ML-hybrid DFT (HSE06) gives orthorhombic LaIrPd$_3$PtRh (space group Pmma) an estimated band gap of 0.00 eV.